A fitted model's guesses for known or invented materials:

Crystal & Method & Remark & Formation energy E_f [eV/atom] \\
\hline
a-Ge37Se25Si13Te25 & ML-r2SCAN+rVV10 & a learned potential made the glass & -0.05 \\
amorphous Si65Al20Zr15 oxide & ML-r2SCAN+rVV10 & a learned potential made the glass & -3.09 \\
a-B7N44Ta8Zr41 & ML-r²SCAN & a learned potential made the glass & -1.38 \\
a-Ta0.76Hf0.13Ti0.11O2.38 & ML-r2SCAN+rVV10 & a learned potential made the glass & -3.13 \\
amorphous In68Zn16Si16 oxide & ML-r2SCAN+rVV10 & a learned potential made the glass & -1.98 \\
La48Ni45P7 metallic glass & ML-r²SCAN & a learned potential made the glass & -0.39 \\
amorphous C47H53 at 1.693 g/cm³ & ML-r2SCAN+rVV10 & a learned potential made the glass & 0.05 \\
a-HfLuAlOxNy (Hf:Lu:Al = 66:27:7, O:N = 50:50) & ML-r2SCAN+rVV10 & a learned potential made the glass & -2.68 \\
amorphous Zr54Hf25La21 oxide & ML-r2SCAN+rVV10 & a learned potential made the glass & -3.73 \\
amorphous Hf59Al41 oxide & ML-r2SCAN+rVV10 & a learned potential made the glass & -3.54 \\
amorphous B56Si44 oxynitride with 64% N & ML-r2SCAN+rVV10 & a learned potential made the glass & -1.53 \\
a-Y0.35Nb0.32Al0.26La0.07O1.82 & ML-r2SCAN+rVV10 & a learned potential made the glass & -3.38 \\